Rough figures, taken from calculations and perturbed at random.

The (-/0) acceptor level below the conduction band that approximate HSE06 hybrid DFT assigns to a Ti–Si defect pair (Ti<sub>Zr</sub>–Si<sub>Zr</sub>) in monoclinic ZrO<sub>2</sub> is about 1.54 eV.
The value we adopt for the approximate HSE06 hybrid DFT (2+/3+) triple donor level above the valence band of a Ti–N defect pair (Ti<sub>Hf</sub>–N<sub>O</sub>) in hafnon (HfSiO<sub>4</sub>) is 1.04 eV.
This section concerns the Ni (111)–1L-InSe interface (remark: this method failed a lab check: a barrier's change between two contacts, against spectra), whose p-type SBH in approximate r2SCAN+rVV10 with HSE06 band edges is about 2.64 eV.
The short answer is that the approximate HSE06 + SOC segregation energy ΔE<sub>seg</sub> vs. bulk for Sn substituting for Si in plane 3 (site 3, 4 Si neighbors) at the a-Co<sub>0.50</sub>Si<sub>0.50</sub>/Si interface, sample 2 is about 0.17 eV.
With approximate r2SCAN meta-GGA, the (2+/3+) triple donor level above the valence band for a P–O defect pair (P<sub>Si</sub>–O<sub>C</sub>) in zinc-blende SiC is -0.12 eV.
Density functional theory with approximate r2SCAN+rVV10 puts the interfacial work of separation for InP (100) deposited on SnO (001) at about 0.54 J/m2.
Approximate r2SCAN meta-GGA migration barrier for 3D percolation for B<sub>i</sub> diffusion in Al (Fm-3m, fcc): 0.91 eV.
Approximate HSE06 hybrid DFT | a Zr–Sc defect pair (Zr<sub>Al</sub>–Sc<sub>Al</sub>) in wurtzite AlN (P6<sub>3</sub>mc) | E<sub>bind</sub> (Fermi energy at the valence band edge, positive if bound) | 0.3 eV
The work of separation with slabs frozen at the interface geometry that approximate r2SCAN meta-GGA assigns to largely disordered TaTl on amorphous HfO2 with 7 O/nm² between them (remark: a learned potential made the glass) is 3.34 J/m2.
Result for Fm-3m ErSb(100) on C2/c Y2SiO5(10-1) (remark: this method failed a lab check: a barrier's change between two metals on one substrate; 4f levels left out), approximate r2SCAN+rVV10 with HSE06 band edges level, n-type SBH: 1.9 eV.
